Values estimated by a neural network for known or invented materials (not first-principles results):

With ML-r²SCAN+rVV10, we obtain for ZrGe2O6 [P21, #4] a heat of formation of -2.47 eV per atom.
With ML-r2SCAN, we obtain for Hf6C5Sb2 [R-3m, #166] a heat of formation of -0.93 eV per atom.
Calculations on Rb2CaCo4SnBr16 [Pnma, #62] with ML-r²SCAN+U+rVV10 yield a heat of formation of -1.09 eV per atom.
Calculations on NaCa2BSe4 [Pmn21, #31] with ML-r2SCAN yield a heat of formation of -1.41 eV per atom.